{"compound": "monoclinic ordered SrBr1.5Cl0.5", "space_group": "C2/m", "method": "ML-r2SCAN+D4", "total magnetic moment per atom [Bohr magnetons per atom]": 0.000}